Approximate values from a learned model for real and hypothetical materials (not simulated directly):

BiV3TaHfO9 (space group I-4m2) | ML-r2SCAN | total (electronic + ionic) dielectric constant: 25.9
film of Hf3Ge2 on β-Ga2O3(100) | ML-r2SCAN with HSE06 band edges (remark: this method failed a lab check) | Ec − EF at the interface: 0.13 eV